Machine-learning estimates for possibly hypothetical materials:

| compound | symmetry | case | method | remark | result |
|---|---|---|---|---|---|
| Ge2AsTe | R-3m | (12-35) surface | ML-r2SCAN+rVV10 | - | work function φ 4.6 eV |
| amorphous Al58Y33Ge9 oxide | - | - | ML-r2SCAN+rVV10 | a learned potential made the glass | ΔE_f -3.3 eV per atom |
| R-3c Fe2O3(10-11) on Pnma YF3(010) | - | - | ML-r2SCAN+rVV10 with HSE06 band edges | - | valence band lineup (film measured from the substrate) 3.4 eV |
| KNb0.75Sb0.25O3/SrSnO3 on LaScO3(001) | - | - | an ML model of a dielectric-dependent hybrid with spin–orbit coupling | this method failed a lab check | valence band lineup (first layer measured from the second layer) 0.5 eV |
| Fr₂K₃Mn₅F₁₅ | Cm, #8 | - | ML-r2SCAN+U | - | m_e* 0.5 m_0 |
| MnZrSe₃ | P2₁/m, #11 | (10-1) surface | ML-r2SCAN+rVV10 | - | valence band maximum below the vacuum level 5.4 eV |
| BaGe₂NbN₅ | P2₁/c, #14 | - | ML-r2SCAN+rVV10 | - | m_h* 2.7 m_0 |
| Ru3Ta5O16 | P-421m | (201) surface | ML-r2SCAN | - | work function φ 5.3 eV |
| Sr2OsO4 | P21/m | - | ML-r2SCAN | - | m_h* 5 m_0 |
| IrSb2 | P21/c | Ge on Sb's site | ML-HSE06 | further charges may be stable | (0/-) thermodynamic transition level above the valence band edge 0.0 eV |
| CaS₂ | C2/c, #15 | As(S) | ML-HSE06 | further charges may be stable | (0/-) thermodynamic transition level above the valence band edge 1.3 eV |
| amorphous Y48Sb46Sc6 oxynitride with 15% N | - | - | ML-HSE06 | a learned potential made the glass | estimated energy gap including band tails 3.4 eV |
| PdSn₄–Si (100) interface, with interfacial B | - | - | ML-r2SCAN | - | interfacial energy per unit area (γ_int) 0.9 J m-2 |
| P-3m1 PtS2(0001) on P63/mmc SrIn2P2(0001) | - | - | ML-r2SCAN+rVV10 | this method failed a lab check | work per unit area to separate the interface into two free surfaces 0.9 J m-2 |
| SrLaZnVGa6 | Pc | - | ML-r2SCAN | without LO-TO splitting | highest Γ-point phonon frequency 260 cm-1 |
| In₂AsP | R3m, #160 | O(P), under the most favorable growth conditions for the defect | ML-r2SCAN+rVV10 with HSE06 band edges | further charges may be stable | midgap formation energy 1.5 eV |